| crystal | method | d_min (film–substrate) [Å] |
|---|---|---|
| ZnO (10-10) covered by RbPrSe2 (0001) | ML-r2SCAN+rVV10 | 2.88 |